Machine-learning estimates, not calculations

Q: What does ML-estimated r2SCAN+rVV10 give for tetragonal NbP (001) on an orthorhombic Sr3GeO (010) substrate (remark: this method failed a lab check: work of separation)?
A: The work of interfacial separation is 1.55 J m⁻².

Task: estimate the ML-estimated r2SCAN+rVV10 result for cubic SrHg (100) on a fluorite-type PtIn2 (111) substrate.
Answer: work of interfacial separation 1.74 J m⁻²

Q: What does ML-estimated r2SCAN+rVV10 give for Pm-3m YZn(110) on Fm-3m Ac(111)?
A: The work of interfacial separation is 1.75 J m⁻².

Q: What does ML-estimated r2SCAN+rVV10 give for Pm-3m YZn(100) on Fm-3m Co2MnSi(211)?
A: The work of interfacial separation is 3.34 J m⁻².

Q: What does ML-estimated r2SCAN+rVV10 give for tetragonal ZrSiS (001) on a tetragonal Cu2ZnSnSe4 (001) substrate (remark: this method failed a lab check: work of separation)?
A: The work of interfacial separation is 0.47 J m⁻².

Task: estimate the ML-estimated r2SCAN+rVV10 result for β′-TaRu (110) on a hexagonal Mg (0001) substrate.
Answer: work of interfacial separation 2.79 J m⁻²

Task: estimate the ML-estimated r2SCAN+rVV10 result for cubic ThN (111) on a trigonal CaO2H2 (0001) substrate (remark: this method failed a lab check: work of separation).
Answer: work of interfacial separation 0.73 J m⁻²

Q: What does ML-estimated r2SCAN+rVV10 give for MAX-phase Ti2AlN (0001) on a hexagonal C (0001) substrate?
A: The work of interfacial separation is 2.01 J m⁻².

Q: What does ML-estimated r2SCAN+rVV10 give for tetragonal Sn (110) on an orthorhombic PtGe2 (010) substrate?
A: The work of interfacial separation is 1.61 J m⁻².

Q: What does ML-estimated r2SCAN+rVV10 give for cubic Ba3SnO (100) on an orthorhombic VB (010) substrate?
A: The work of interfacial separation is 1.87 J m⁻².

Q: What does ML-estimated r2SCAN+rVV10 give for tetragonal NbP (103) on an orthorhombic TiGe2 (111) substrate?
A: The work of interfacial separation is 1.82 J m⁻².

Q: What does ML-estimated r2SCAN+rVV10 give for Im-3m Fe(111) on F-43m GaP(111)B (remark: this method failed a lab check: work of separation)?
A: The work of interfacial separation is 3.59 J m⁻².

Task: estimate the ML-estimated r2SCAN+rVV10 result for marcasite-type CuSe2 (010) on a tetragonal Cu2ZnSiTe4 (110) substrate (remark: this method failed a lab check: work of separation).
Answer: work of interfacial separation 0.38 J m⁻²

Q: What does ML-estimated r2SCAN+rVV10 give for cubic LaRh2 (110) on a hexagonal HfB2 (0001) substrate?
A: The work of interfacial separation is 4.93 J m⁻².

Q: What does ML-estimated r2SCAN+rVV10 give for L12 Ni3Si (100) on a hexagonal CdS (11-20) substrate (remark: this method failed a lab check: work of separation)?
A: The work of interfacial separation is 2.71 J m⁻².

Task: estimate the ML-estimated r2SCAN+rVV10 result for cubic MgAu (110) on a fcc Co (111) substrate.
Answer: work of interfacial separation 2.71 J m⁻²

Task: estimate the ML-estimated r2SCAN+rVV10 result for cubic LaAlO3 (110) on a tetragonal Ba3SiO5 (112) substrate.
Answer: work of interfacial separation 0.69 J m⁻²

Q: What does ML-estimated r2SCAN+rVV10 give for rhombohedral MgPdF6 (01-12) on a trigonal BaSb2O6 (10-11) substrate?
A: The work of interfacial separation is 0.74 J m⁻².

Task: estimate the ML-estimated r2SCAN+rVV10 result for Fm-3m BaF2(111) on Immm RbO(011).
Answer: work of interfacial separation 0.23 J m⁻²

Q: What does ML-estimated r2SCAN+rVV10 give for fcc Au (100) on a cubic LaZn (100) substrate?
A: The work of interfacial separation is 3.22 J m⁻².

Q: What does ML-estimated r2SCAN+rVV10 give for hexagonal Ti2InN (10-10) on an orthorhombic Pd2B (010) substrate?
A: The work of interfacial separation is 2.07 J m⁻².

Task: estimate the ML-estimated r2SCAN+rVV10 result for P63/mmc Pt2Si3(10-10) on I-4 ZnAl2Te4(100) (remark: this method failed a lab check: work of separation).
Answer: work of interfacial separation 0.49 J m⁻²

Q: What does ML-estimated r2SCAN+rVV10 give for rhombohedral RbTmS2 (0001) on an orthorhombic BaZnOS (110) substrate?
A: The work of interfacial separation is 0.65 J m⁻².

Task: estimate the ML-estimated r2SCAN+rVV10 result for Fm-3m Ir(110) on Pm-3m Pd3Sn(110).
Answer: work of interfacial separation 4.95 J m⁻²

Task: estimate the ML-estimated r2SCAN+rVV10 result for P-3m1 La2O3(0001) on I-42d CdSiAs2(110).
Answer: work of interfacial separation 0.71 J m⁻²

Task: estimate the ML-estimated r2SCAN+rVV10 result for Fm-3m ThN(100) on P6/mmm ThNi2(10-11).
Answer: work of interfacial separation 2.33 J m⁻²

Task: estimate the ML-estimated r2SCAN+rVV10 result for kesterite Cu2ZnSnS4 (001) on a PbFCl-type CaHBr (001) substrate.
Answer: work of interfacial separation 0.38 J m⁻²

Q: What does ML-estimated r2SCAN+rVV10 give for cubic PtSn2 (111) on a hexagonal TaSi2 (10-11) substrate?
A: The work of interfacial separation is 1.84 J m⁻².

Task: estimate the ML-estimated r2SCAN+rVV10 result for Al(111) on TiN(110) (rock salt structure) (remark: this method has passed no lab check, and failed one on pairs that react).
Answer: work of separation (WoS) 2.82 J m⁻²

Q: What does ML-estimated r2SCAN+rVV10 give for P63/mmc Zn(0001) on Pm-3m Ti3AlN(110)?
A: The work of interfacial separation is 3.23 J m⁻².

Task: estimate the ML-estimated r2SCAN+rVV10 result for Cmcm SrSn(001) on I41/amd TbVO4(100) (remark: this method failed a lab check: work of separation).
Answer: work of interfacial separation 0.86 J m⁻²

Q: What does ML-estimated r2SCAN+rVV10 give for CsCl-type TmTl (110) on an orthorhombic V3B4 (001) substrate?
A: The work of interfacial separation is 3.15 J m⁻².